# Approximate values from a learned model (not calculations)

ML-r²SCAN with HSE06's shift predicts that glassy Hf₀.₉₄Y₀.₀₆O₁.₂₂₂N₀.₄₉₉ (remark: a learned potential made the glass; this method failed a lab check) has an estimated E_Tauc of 3.7 eV.

ML-r²SCAN+rVV10 with HSE06 band edges predicts that the Ta₄AlC₃(0001)/Ta₃N₅(110) contact (remark: this method failed a lab check) has a Schottky barrier height for electrons of 0.2 eV.

ML-r²SCAN+rVV10 gives MnH₂₈C₁₈S₄O₅ (space group C2/c) a hole effective mass of 21 m_0.

ML-r2SCAN gives Sr₃TaO₅ (space group P4/mbm) an estimated band gap Eg of 0.0 eV.

ML-r²SCAN+rVV10 with HSE06 band edges predicts that LiNbO₃(112̄0) with an Au(001) overlayer has a Schottky barrier height for electrons of 1.1 eV.

ML-RPBE gives a (1 0 0)-oriented surface of ScTiNbO₆ (space group Cmmm) a RPBE adsorption energy of N of 2.8 eV.

ML-r2SCAN gives CaPTe₃ (space group P2₁/c) an optical permittivity ε_opt of 9.

ML-r²SCAN on a learned potential's paths gives Ca migration by the vacancy mechanism in CaHfN2 (space group P63/mmc) (charge: 2, path: the easiest) a migration barrier Em of 1.7 eV.

ML-r²SCAN with HSE06 band edges gives interstitial H in Li2CaGeO4 (space group I-42m) (in the growth that favours it most) (remark: further charges may be stable) a formation energy (EF = Eg/2) of 1.3 eV.

ML-DD-RSH-CAM predicts that O vacancy in BaZrSi3O9 (space group P-6c2) (remark: further charges may be stable) has a charge-state transition level (0/−1) referenced to the VBM of 8.0 eV.

ML-r²SCAN with HSE06 band edges predicts that a substitutional chromium impurity at the yttrium site in YSc₃Se₆ (space group P2₁/m) (in the growth that favours it most) (remark: further charges may be stable) has a formation energy (EF = Eg/2) of 0.8 eV.

ML-r²SCAN+rVV10 predicts that a (1 1 0)-oriented surface of Mg₄Cu₂Ag₄Te₇ (space group P4̄2m) has an E_surf of 0.4 J/m^2.

ML-r²SCAN with HSE06 band edges gives Nb3Au2 on diamond(111) (remark: this method failed a lab check) a Schottky barrier height for electrons of 4.0 eV.

ML-r²SCAN+rVV10 predicts that C₁₁H₁₂N₄ (space group C2/c) has a hole effective mass of 7 m_0.

ML-r²SCAN+rVV10 gives BaAg₂SiTeS₃ (space group Cm) an estimated band gap Eg of 1.1 eV.

ML-r2SCAN gives La₅Mn₂Ru₁₀W₃ (space group P4/mmm) an ωp of 3.0 eV.

ML-r²SCAN+rVV10 predicts that amorphous Sb6Te69Se25 (remark: a learned potential made the glass) has an elastic modulus (E) of 18 GPa.

an ML model of a calculation of effective masses (r²SCAN on HSE06's structure, without spin-orbit coupling) predicts that NiIn₁₀S₁₀ (space group Pbam) has an average effective mass of holes of 0.6 m_0.

ML-HSE06 gives a substitutional rhodium impurity at the antimony site in Al₂BiSb (space group I4̄2d) (remark: further charges may be stable) a charge-state transition level (0/−1) referenced to the VBM of 0.4 eV.

ML-r²SCAN0 predicts that Fe₂W₃O₁₂ (space group P2₁/m) has a formation enthalpy of -2.1 eV per atom.

ML-r²SCAN+rVV10 predicts that amorphous Ti58Sc35Si7 oxide (remark: a learned potential made the glass) has an elastic modulus (E) of 123 GPa.

ML-r2SCAN gives Ba₂SrV₂O₈ (space group R3m) an average electron effective mass of 3 m_0.

ML-r²SCAN+rVV10 with HSE06 band edges gives a film of ZnSe(110) on Ca₂ZnN₂(001), coincidence cell 2 a VBO (ZnSe − Ca₂ZnN₂) of -1.5 eV.

ML-r²SCAN+rVV10 gives a (1 1 2̄)-oriented surface of CuZnGaTe₃ (space group Cm) an E_surf of 0.5 J/m^2.